The following values are all machine-learning estimates of the named functional's results, rather than calculations or measurements. Some random noise has been added.

Entry for the As2NV complex in germanium (remark: all defects neutral): estimated HSE06 total cluster binding energy = about 4.6 eV.
In estimated HSE06, the neutral-pair binding energy associated with a pair of adjacent defects in Si comprising an extra F atom between lattice sites and a single Ru interstitial is about 0.74 eV.
The estimated HSE06 data give the association energy (energy released on pairing, with all species neutral) for the 1NN complex of substitutional Te on the Si site with substitutional Nb on the Si site in Si as about 1.4 eV.
The estimated HSE06 result for the pair stabilization energy (energy saved by combining two neutral defects into a neutral complex) of a pair of adjacent defects in SiGe (F-43m) comprising the Y_Ge substitutional defect and one Ca atom in place of a host Si atom is 2.4 eV.
Estimated HSE06 binding energy (cost of moving the two defects far apart, all species neutral) for a single C atom replacing Si adjacent to substitutional Cl in silicon: 1.67 eV.
For Hf at an interstitial site bound to a vacancy decorated with four Al on adjacent substitutional sites in Ge, we find the estimated HSE06 interstitial binding energy (relative to the existing neutral cluster and a distant neutral interstitial, positive if bound) to be about 1.99 eV.
